Machine-learning estimates, not calculations

{"compound": "I-42m Ag2ZnSnS4(110) on P21/c HfO2(111)", "method": "surrogate r2SCAN+rVV10", "work of separation [J/m²]": 0.83}
{"compound": "Nb2Se(100) on top of NaF(100)", "method": "surrogate r2SCAN+rVV10", "remark": "this method failed a lab check: work of separation", "work of separation [J/m²]": 0.52}
{"compound": "hexagonal Si3N4(11-20) on top of Te(10-10)", "method": "surrogate r2SCAN+rVV10", "work of separation [J/m²]": 0.99}
{"compound": "K2SiF6(111) on top of GeSb2Te4(0001)", "method": "surrogate r2SCAN+rVV10", "work of separation [J/m²]": 0.17}